Surrogate-model predictions

ML-estimated HSE06 predicts that indium substituting for gallium next to a H_i interstitial in cubic GaSb (remark: shallow levels aren't counted) has a transition level above valence band (+1/-1) of 0.48 eV. ML-estimated HSE06 predicts that the V_Sn-Cu_i pair in litharge-type SnO has a binding energy evaluated at the conduction band's bottom of 1.61 eV. estimated HSE06 predicts that the V_Ga-F_i complex in β-Ga2O3 (remark: shallow levels aren't counted) has a transition level for -2/-4 relative to the VBM of 2.81 eV. ML-estimated HSE06 predicts that Y on La's site next to interstitial Fe in hexagonal La2O3 (remark: shallow levels aren't counted) has a transition level above valence band (0/-1) of 5.06 eV. ML-HSE06 gives N substituting for C paired with a Li interstitial in C (Fd-3m) a pair binding energy at total charge 0 of 3.65 eV. ML-predicted HSE06 gives In(i) in the +3 charge state in WSe2 (bulk 2H) a long-range migration barrier of 1.38 eV. ML-estimated HSE06 predicts that a complex of cadmium on the silicon site and substitutional iron on the silicon sublattice in α-quartz SiO2 has a reaction energy gain for Cd_Si(-1) + Fe_Si(0) → Cd_Si–Fe_Si(-1) of 1.05 eV. estimated HSE06 predicts that a complex of Nb at a Hf site and Ta replacing a Hf atom in monoclinic HfO2 has a binding energy with pair and constituents neutral of 0.37 eV.